Approximate values from a learned model for real and hypothetical materials (not calculations)

Ag(001) on PbO(001) (litharge structure)
functional: ML-r2SCAN+rVV10 with HSE06 band edges
electron Schottky barrier: 0.63 eV

Ir(001)/YTaO4(−111) stack
functional: ML-r2SCAN+rVV10 with HSE06 band edges
electron Schottky barrier: 2.42 eV

Sn(100)/CaCO3(10−14) stack
functional: ML-r2SCAN+rVV10 with HSE06 band edges
electron Schottky barrier: 3.68 eV

Au(001)/NaF(001) stack
functional: ML-r2SCAN+rVV10 with HSE06 band edges
electron Schottky barrier: 4.86 eV

Cd(0001) on Li3PO4(110) (lithiophosphate structure)
functional: ML-r2SCAN+rVV10 with HSE06 band edges
electron Schottky barrier: 4.58 eV

CuZn(110)/CeO2(111) stack
functional: ML-r2SCAN+rVV10 with HSE06 band edges
electron Schottky barrier: 0.82 eV

TiN(001)/polar orthorhombic hafnia-structured HfO2(210) stack
functional: ML-r2SCAN+rVV10 with HSE06 band edges
electron Schottky barrier: 1.79 eV

Ru(0001)/LiYF4(112) stack
functional: ML-r2SCAN+rVV10 with HSE06 band edges
electron Schottky barrier: 4.23 eV

Hf(0001)/Sr-terminated SrSnO3(010) stack
functional: ML-r2SCAN+rVV10 with HSE06 band edges
electron Schottky barrier: -0.21 eV

NiAl(110) on SrO-ended SrTiO3(001) (cubic perovskite structure)
functional: ML-r2SCAN+rVV10 with HSE06 band edges
electron Schottky barrier: 0.30 eV

Na(110) on SiC(110) (zinc blende structure)
functional: ML-r2SCAN+rVV10 with HSE06 band edges
electron Schottky barrier: 0.48 eV

W(110)/SrO-terminated SrTiO3(001) stack
functional: ML-r2SCAN+rVV10 with HSE06 band edges
electron Schottky barrier: 0.05 eV

TiAl(101)/rutile-structured GeO2(100) stack
functional: ML-r2SCAN+rVV10 with HSE06 band edges
electron Schottky barrier: 0.04 eV

Bi(0001)/Sr-terminated SrHfO3(010) stack
functional: ML-r2SCAN+rVV10 with HSE06 band edges
electron Schottky barrier: 3.57 eV

Au(001)/NaCl(001) stack
functional: ML-r2SCAN+rVV10 with HSE06 band edges
electron Schottky barrier: 3.48 eV

Ti(0001) on BeAl2O4(101) (olivine structure)
functional: ML-r2SCAN+rVV10 with HSE06 band edges
electron Schottky barrier: 3.66 eV

Ga(010)/LaOBr(001) stack
functional: ML-r2SCAN+rVV10 with HSE06 band edges
electron Schottky barrier: 1.90 eV

Zr(0001)/polar orthorhombic hafnia-structured ZrO2(210) stack
functional: ML-r2SCAN+rVV10 with HSE06 band edges
electron Schottky barrier: 1.08 eV

Sb(0001)/MgO(110) stack
functional: ML-r2SCAN+rVV10 with HSE06 band edges
electron Schottky barrier: 3.89 eV

Li(110)/WO3(010) stack
functional: ML-r2SCAN+rVV10 with HSE06 band edges
electron Schottky barrier: -0.08 eV

Rh(111)/SrF2(110) stack
functional: ML-r2SCAN+rVV10 with HSE06 band edges
electron Schottky barrier: 4.37 eV

Pb(111)/LiTaO3(10−10) stack
functional: ML-r2SCAN+rVV10 with HSE06 band edges
electron Schottky barrier: 1.11 eV

Sb(0001)/LiCl(001) stack
functional: ML-r2SCAN+rVV10 with HSE06 band edges
electron Schottky barrier: 4.22 eV

Ni(001)/MgCO3(10−14) stack
functional: ML-r2SCAN+rVV10 with HSE06 band edges
electron Schottky barrier: 2.63 eV

V(110) on BaF2(111) (fluorite structure)
functional: ML-r2SCAN+rVV10 with HSE06 band edges
electron Schottky barrier: 2.14 eV

Pb(001)/YAlO3(010) stack
functional: ML-r2SCAN+rVV10 with HSE06 band edges
electron Schottky barrier: 3.74 eV

Ga(010)/CuAlO2(01−12) stack
functional: ML-r2SCAN+rVV10 with HSE06 band edges
electron Schottky barrier: 1.73 eV

Pb(111) on YF3(001) (β-YF3 structure)
functional: ML-r2SCAN+rVV10 with HSE06 band edges
electron Schottky barrier: 4.16 eV

Cd(0001)/CaO(110) stack
functional: ML-r2SCAN+rVV10 with HSE06 band edges
electron Schottky barrier: 1.97 eV

Cr(110)/CeO2(111) stack
functional: ML-r2SCAN+rVV10 with HSE06 band edges
electron Schottky barrier: 0.61 eV

Ru(0001)/MgCO3(10−14) stack
functional: ML-r2SCAN+rVV10 with HSE06 band edges
electron Schottky barrier: 2.67 eV

Ti(0001)/Li-terminated LiAlO2(101) stack
functional: ML-r2SCAN+rVV10 with HSE06 band edges
electron Schottky barrier: 1.41 eV